Estimates for ideal, clean interfaces

bcc Cs(100) on cubic LaRh2(100) by ML-r2SCAN+rVV10 → separation work 0.96 J/m²
hexagonal Ho(10-10) on orthorhombic AlInN2(100) [wurtzite (11-20)] by ML-r2SCAN+rVV10 (remark: this method failed a lab check: work of separation) → separation work 3.04 J/m²